intermetallic In3GaPdAu7 (P4/mmm); ML-r2SCAN; G 16.5 GPa
Pd(001) deposited on β-silicon nitride-type Si3N4(0001); ML-r2SCAN+rVV10 (remark: this method failed a lab check); ideal work of separation 2.31 J m⁻²